Surrogate-model predictions for real and hypothetical materials (not simulated directly):

Calculations on åkermanite (Ca₂MgSi₂O₇) with ML-DFT-r2SCAN yield an isotope-pure κph at T = 300 K, averaged over directions (BTE, r2SCAN) of 1.77 W/(m K).

Calculations on Sn-terminated CaSnO₃(010) with an Au(111) overlayer with ML-r²SCAN+rVV10 with HSE06 band edges yield an electron barrier height of 1.89 eV.

Calculations on a Ni₂CrTaO₆(1̄11) slab (space group P1̄) (from the bulk band edges) with ML-DFT-HSE06 yield an ionization energy of 7.16 eV.

With ML-DD-RSH-CAM, we obtain for Hf substituting for Er in NaErO₂ (space group C2/c) (remark: further charges may be stable; 4f levels left out) a (0/+1) charge transition level above the VBM of 7.02 eV.